Surrogate-model predictions

estimated HSE06 predicts that Ni occupying one Mg site paired with interstitial H at nearest-neighbour distance in rock-salt MgO has a binding energy when E_F lies at the conduction band's bottom of 0.03 eV.

ML-HSE06 predicts that a complex of F substituting for As and an extra Ni atom between lattice sites at nearest-neighbour separation in zinc-blende GaAs has an energy released by the reaction F_As(0) + Ni_i(0) → F_As–Ni_i(0) of 0.79 eV.